At the ML-r2SCAN level, La3NTe3 (No. 160) (for T = 300 K) shows a κ_L along c of 1.05 W/(m·K). According to ML-HSE06, SrAsSe (Pnma) has a predicted minimum direct band gap of 1.09 eV. According to ML-r²SCAN+rVV10, LaCsS (No. 129) has a DOS(E_F) of 0.594 per eV per atom. At the ML-r²SCAN+U level, InCo(PO4)2 (No. 12) shows a crystal density of 4.35 g/cm³.